A fitted model's guesses for materials that may not exist (not calculations):

With ML-r2SCAN meta-GGA, we obtain for the (201) facet of Tb<sub>2</sub>NiGe<sub>2</sub> (terbium nickel germanide) (#127) a surface energy of 1.2 J m⁻².
With ML-DD-RSH-CAM, we obtain for Sr<sub>2</sub>TbSbO<sub>6</sub> (#14) (remark: 4f levels left out) a predicted energy gap of 7.4 eV.
With ML-DD-RSH-CAM, we obtain for Ca-site Al (Al<sub>Ca</sub>) in Ca<sub>7</sub>ZrN<sub>6</sub> (calcium zirconium nitride) (#72) (remark: further charges may be stable) a (0/+1) charge transition level above the VBM of 2.6 eV.
Calculations on intermetallic Ta<sub>17</sub>Co<sub>3</sub>Ru<sub>6</sub>W<sub>12</sub> (#157) with ML-r2SCAN meta-GGA yield an E<sub>f</sub> of -0.2 eV per atom.
With ML-HSE06 + spin-orbit coupling, we obtain for the AlAsP (P content 62.5%)/AlGaP (Al content 37.5%) heterojunction, strained to Ge (001) (remark: this method failed a lab check) a valence band offset (AlAs<sub>0.375</sub>P<sub>0.625</sub> relative to Al<sub>0.375</sub>Ga<sub>0.625</sub>P) of -0.3 eV.
With ML-r2SCAN meta-GGA, we obtain for Ca in Rh at 400 K an intergranular segregation free energy of -1.3 eV.
With ML-r²SCAN+rVV10, we obtain for the (001) facet of Ba<sub>4</sub>SrTi<sub>2</sub>Te<sub>8</sub> (barium strontium titanium telluride) (#139) a surface energy of 0.4 J m⁻².
With ML-r²SCAN+rVV10, we obtain for 1L-PdSe<sub>2</sub> on a Pd(110) electrode a W<sub>ad</sub> (unrelaxed) of 1.9 J m⁻².
With ML-r²SCAN+rVV10, we obtain for Bi<sub>2</sub>Cu<sub>3</sub>InSb<sub>4</sub> (bismuth copper indium antimonide) (#115) a predicted energy gap of 0.0 eV.
Calculations on NdHgPS<sub>4</sub> (#60) with ML-r2SCAN meta-GGA yield an E<sub>f</sub> of -1.0 eV per atom.
With ML-r2SCAN meta-GGA, we obtain for the (010) facet of V<sub>4</sub>CoC<sub>2</sub> (vanadium cobalt carbide) (#63) a work function Φ of 4.0 eV.
With an ML model of the study of adsorption in HSE06+D4 (starting from r²SCAN's structures), we obtain for the (10-10) facet of Sc<sub>2</sub>Th<sub>3</sub>Si (scandium thorium silicide) (#194) a ΔE_H* (HSE06+D4) of -1.1 eV.
With ML-r2SCAN meta-GGA, we obtain for intermetallic Pd<sub>5</sub>Ag<sub>3</sub>Au<sub>4</sub> (#25) a predicted energy gap of 0.0 eV.
Calculations on a-MgNbSiB (atomic ratio Mg:Nb:Si:B = 31:8:7:54) with ML-r2SCAN meta-GGA (remark: a learned potential made the glass) yield a dens. of 3.3 g/cc.
Calculations on P21/m PbTi3O7(001) on P4/nmm LaOF(101) with ML-r²SCAN+rVV10 with HSE06 band edges yield a valence band offset (PbTi<sub>3</sub>O<sub>7</sub> relative to LaOF) of 0.5 eV.
With ML-r²SCAN+rVV10, we obtain for Ge<sub>3</sub>SiTe<sub>5</sub> (#160) an E<sub>f</sub> of 0.0 eV per atom.